Surrogate-model predictions (not simulated directly):

ML-DFT (r2SCAN) predicts that C8H12N2O3 (P-6m2) (at 300 K) has an isotope-pure lattice thermal conductivity (LTC) of 1.98 W/mK. ML-DFT (r2SCAN) gives monoclinic Rb₃KCu₂P₂ (Pm) (temperature: 300) an isotopically pure average lattice thermal conductivity at 300 K (r2SCAN, BTE) of 0.81 W/mK. ML-DFT (r2SCAN) gives perovskite calcium stannate (calculated at 300 K) an isotope-pure lattice thermal conductivity (LTC) of 6.9 W/mK. ML-r2SCAN+rVV10 gives rhombohedral SnGeTeS (R3m) (temperature: 300) an isotopically pure average lattice thermal conductivity at 300 K (r2SCAN, BTE) of 2.17 W/mK. ML-DFT (r2SCAN) predicts that In3(PO4)2 (I-43d) (at 300 K) has an isotope-pure lattice thermal conductivity (LTC) of 0.94 W/mK. ML-r2SCAN+rVV10 gives monoclinic Cs₄Te₃S₃ (P2₁) (temperature: 300) an isotopically pure average lattice thermal conductivity at 300 K (r2SCAN, BTE) of 0.40 W/mK. ML-DFT (r2SCAN) gives orthorhombic MgZn₂Te₃ (Imm2) (temperature: 300) an isotopically pure average lattice thermal conductivity at 300 K (r2SCAN, BTE) of 13.7 W/mK. ML-DFT (r2SCAN) predicts that BeGa4S5 (P42/m) has an isotopically pure average lattice thermal conductivity at 300 K (r2SCAN, BTE) of 8.9 W/mK. ML-r2SCAN+rVV10 gives monoclinic Cs₅SnP₃ (P2₁/c) (temperature: 300) an isotopically pure average lattice thermal conductivity at 300 K (r2SCAN, BTE) of 0.307 W/mK. ML-DFT (r2SCAN) gives Al5In15Ag4Se16S16 (P-42m) (at 300 K) an isotope-pure lattice thermal conductivity (LTC) of 1.21 W/mK. ML-r2SCAN+U gives tetragonal Ra₃Fe₂O₆ (I4/mmm) (calculated at 300 K) an isotope-pure lattice thermal conductivity (LTC) of 3.9 W/mK. ML-DFT (r2SCAN) predicts that rhombohedral Zn₂GaO₂N (R3m) (temperature: 300) has an isotopically pure average lattice thermal conductivity at 300 K (r2SCAN, BTE) of 52 W/mK. ML-DFT (r2SCAN) gives orthorhombic Ba₂AuO₂Br (Pmc2₁) an isotopically pure average lattice thermal conductivity at 300 K (r2SCAN, BTE) of 1.34 W/mK. ML-DFT (r2SCAN) predicts that NaRaAs (P-62m) has an isotopically pure average lattice thermal conductivity at 300 K (r2SCAN, BTE) of 1.53 W/mK. ML-DFT (r2SCAN) gives orthorhombic Li₂SiO₃ (lithium metasilicate) (Cmc2₁) (temperature: 300) an isotopically pure average lattice thermal conductivity at 300 K (r2SCAN, BTE) of 13.9 W/mK. ML-r2SCAN+rVV10 predicts that triclinic NiGa₂SeS₃ (P1) (calculated at 300 K) has an isotope-pure lattice thermal conductivity (LTC) of 9.5 W/mK. ML-DFT (r2SCAN) gives cubic GaSc₃As₄ (P4̄3m) an isotopically pure average lattice thermal conductivity at 300 K (r2SCAN, BTE) of 8.7 W/mK. ML-DFT (r2SCAN) predicts that orthorhombic RaNb₂O₆ (Amm2) (calculated at 300 K) has an isotope-pure lattice thermal conductivity (LTC) of 3.4 W/mK. ML-DFT (r2SCAN) gives rhombohedral Mg₂InNbO₆ (R3) an isotopically pure average lattice thermal conductivity at 300 K (r2SCAN, BTE) of 7.6 W/mK. ML-DFT (r2SCAN) gives orthorhombic MgTa₂O₆ (magnesium tantalate) (Pnma) (calculated at 300 K) an isotope-pure lattice thermal conductivity (LTC) of 5.4 W/mK. ML-r2SCAN+U predicts that trigonal Ba₃MnSc₅O₁₄ (P3m1) (calculated at 300 K) has an isotope-pure lattice thermal conductivity (LTC) of 2.55 W/mK. ML-DFT (r2SCAN) predicts that tetragonal Hg₂MnZnS₄ (I4̄2m) has an isotopically pure average lattice thermal conductivity at 300 K (r2SCAN, BTE) of 1.33 W/mK. ML-DFT (r2SCAN) gives GdTe2At3Pb (R-3) (at 300 K) an isotope-pure lattice thermal conductivity (LTC) of 0.42 W/mK. ML-r2SCAN+rVV10 predicts that tetragonal SrAgSb (I4̄c2) (temperature: 300) has an isotopically pure average lattice thermal conductivity at 300 K (r2SCAN, BTE) of 1.09 W/mK. ML-DFT (r2SCAN) predicts that tetragonal Ti₃Si₄Sn₂O₁₈ (P4₂/mnm) (temperature: 300) has an isotopically pure average lattice thermal conductivity at 300 K (r2SCAN, BTE) of 15.1 W/mK. ML-DFT (r2SCAN) predicts that KYZrTi2O9 (P-1) (at 300 K) has an isotope-pure lattice thermal conductivity (LTC) of 2.80 W/mK. ML-DFT (r2SCAN) gives rhombohedral K₃Na₃V₂O₈ (R3) (calculated at 300 K) an isotope-pure lattice thermal conductivity (LTC) of 0.87 W/mK. ML-r2SCAN+U gives BaLa2Fe2O7 (C2/m) (at 300 K) an isotope-pure lattice thermal conductivity (LTC) of 3.2 W/mK. ML-DFT (r2SCAN) gives tetragonal Ba₇Mg₂Zn₄Hf₄O₂₁ (I4̄m2) (temperature: 300) an isotopically pure average lattice thermal conductivity at 300 K (r2SCAN, BTE) of 2.33 W/mK. ML-r2SCAN+rVV10 predicts that cubic InGa₇As₈ (F4̄3m) has an isotopically pure average lattice thermal conductivity at 300 K (r2SCAN, BTE) of 25.8 W/mK. ML-DFT (r2SCAN) predicts that trigonal Fe₆TeO₁₂ (P3̄1c) (temperature: 300) has an isotopically pure average lattice thermal conductivity at 300 K (r2SCAN, BTE) of 6.1 W/mK. ML-DFT (r2SCAN) gives rhombohedral Na₄CoIr₃S₈ (R3̄m) an isotopically pure average lattice thermal conductivity at 300 K (r2SCAN, BTE) of 7.9 W/mK.